Estimated by a model fitted to DFT

We ran surrogate r²SCAN+rVV10 on zircon-type ZrSiO₄(110) covered by bcc Nb(100) (remark: this method failed a lab check: work of separation) and found that its interface separation energy is 1.66 J m⁻².
When P4/mbm Hf3Si2(100) on Cmcm Gd3NbO7(111) is calculated with surrogate r²SCAN+rVV10 (remark: this method failed a lab check: work of separation), the interface separation energy is 2.5 J m⁻².
When tetragonal RuIn₃(101) covered by AlB2-type ThNi₂(0001) is calculated with surrogate r²SCAN+rVV10 (remark: this method failed a lab check: work of separation), the interface separation energy is 3.12 J m⁻².
We ran surrogate r²SCAN+rVV10 on cubic NaCl(100) covered by cubic CsCl(110) and found that its interface separation energy is 0.29 J m⁻².
We ran surrogate r²SCAN+rVV10 on P42/mnm TiO2(100) on R-3m KLaTe2(10-11) and found that its interface separation energy is 0.62 J m⁻².
We ran surrogate r²SCAN+rVV10 on hexagonal Zr(0001) covered by CrB-type NiB(111) and found that its interface separation energy is 4.36 J m⁻².
When cubic TaN(100) covered by cubic PmPo(100) is calculated with surrogate r²SCAN+rVV10, the interface separation energy is 1.53 J m⁻².
When Pm-3m ErMg(100) on Cmce Ga(001) is calculated with surrogate r²SCAN+rVV10, the interface separation energy is 2.87 J m⁻².
We ran surrogate r²SCAN+rVV10 on monoclinic TaSb₂(001) covered by C15 PrMg₂(110) and found that its interface separation energy is 2.58 J m⁻².
When cubic MgPd(110) covered by orthorhombic Y₄C₅(010) is calculated with surrogate r²SCAN+rVV10, the interface separation energy is 2.05 J m⁻².
When cubic ZnAl₂O₄(100) covered by cubic ZnSe(100) is calculated with surrogate r²SCAN+rVV10, the interface separation energy is 1.91 J m⁻².
When orthorhombic SiS₂(010) covered by body-centered tetragonal In(101) is calculated with surrogate r²SCAN+rVV10 (remark: this method failed a lab check: work of separation), the interface separation energy is 0.21 J m⁻².
We ran surrogate r²SCAN+rVV10 on orthorhombic La₃TaO₇(110) covered by cubic K₂O(111) and found that its interface separation energy is 1.42 J m⁻².
We ran surrogate r²SCAN+rVV10 on Cmcm NbB(010) on I213 Hg3S2Cl2(100) (remark: this method failed a lab check: work of separation) and found that its interface separation energy is 3.23 J m⁻².
We ran surrogate r²SCAN+rVV10 on trigonal Ti₃O(10-10) covered by tetragonal Ir₃Si(101) and found that its interface separation energy is 4.88 J m⁻².
When F-43m ZnSe(110) on R-3m RbLaS2(10-11) is calculated with surrogate r²SCAN+rVV10, the interface separation energy is 0.34 J m⁻².